# Surrogate-model predictions for real and hypothetical materials

| crystal | symmetry | system | theory | total energy change on exchanging the positions of two nearby atoms [eV] |
|---|---|---|---|---|
| Ti-Mo-Sn compound TiMoSn₄ | I4/mcm | Mo/Sn site exchange, charge: 0 | ML-r2SCAN | 2.78 |
| Al₂O(P₂O₇) | Imm2 | P/Al site exchange, charge: 0 | ML-r2SCAN | 2.63 |
| Al₂SiTe | C2/m | Si/Al site exchange, charge: 0 | ML-r2SCAN | 1.32 |
| LiSr₂O₂Cl | R3̄m | Sr/Li site exchange, charge: 0 | ML-r2SCAN | 1.97 |
| yttrium iron silver silicide Y₂Fe₄AgSi₃ | P4̄m2 | Ag/Si site exchange, charge: 0 | ML-r2SCAN | 0.64 |
| lanthanum chromium sulfide LaCrS₃ | Pnma | Cr/La site exchange, charge: 0 | ML-r2SCAN | 3.91 |
| copper lead oxide Cu₂PbO₄ | Fd3̄m | Cu/Pb site exchange, charge: 0 | ML-r2SCAN | 1.46 |
| La-Pt-Au compound La₂PtAu₂ | C2/m | La/Au site exchange, charge: 0 | ML-r2SCAN | 2.33 |
| calcium gadolinium oxide CaGd₂O₅ | C2/c | Ca/Gd site exchange, charge: 0 | ML-r2SCAN | 0.41 |
| Sc-Ag-Ga compound Sc₆Ag₅Ga | Cmmm | Ag/Ga site exchange, charge: 0 | ML-r2SCAN | -0.03 |
| GaP (gallium phosphide) | F4̄3m | Ga/P site exchange, charge: 0 | ML-r2SCAN | 3.12 |
| yttrium cobalt germanide Y₃Co₂Ge₃ | Cmcm | Co/Ge site exchange, charge: 0 | ML-r2SCAN | 1.64 |
| Ti8GeSi7 | P-1 | Ge and Si on each other's sites, charge: 0 | ML-r2SCAN | -0.02 |
| Ti3Si | P42/n | Si and Ti on each other's sites, charge: 0 | ML-r2SCAN | 2.61 |
| zinc telluride ZnTe₂ | Pa3̄ | Te/Zn site exchange, charge: 0 | ML-r2SCAN | 2.45 |
| Ba8PdAu2 | C2/m | Au and Pd on each other's sites, charge: 0 | ML-r2SCAN | -0.04 |
| scandium niobium tungsten carbide ScNbWC₃ | P3m1 | C/W site exchange, charge: 0 | ML-r2SCAN | 11.17 |
| Ba2CuGa7 | P-4m2 | Ba and Cu on each other's sites, charge: 0 | ML-r2SCAN | 3.21 |
| Mo-Al compound Mo₅Al₃ | I4/mcm | Mo/Al site exchange, charge: 0 | ML-r2SCAN | 1.36 |
| Ni₃GeSe₅ | P2/m | Ni/Ge site exchange, charge: 0 | ML-r2SCAN | 0.97 |
| Ba2PbTiO6 | Fm-3m | Ti and Pb on each other's sites, charge: 0 | ML-r2SCAN | 0.15 |
| Ti₃O₃P₂ | Cmcm | P/O site exchange, charge: 0 | ML-r2SCAN | 2.67 |
| ordered Ga₀.₇₅Al₀.₂₅Sb | P4̄3m | Al/Ga site exchange, charge: 0 | ML-r2SCAN | -0.01 |
| silver gallium aluminum sulfide Ag₃Ga₂AlS₆ | I4̄ | Al/Ga site exchange, charge: 0 | ML-r2SCAN | 0.08 |